# Approximate values from a learned model for possibly hypothetical materials (not calculations)

ML-r2SCAN+rVV10 run on amorphous B43Si35N22 at 2.234 g/cm³ (remark: a learned potential made the glass) finished: mean bond distance = 1.88 Å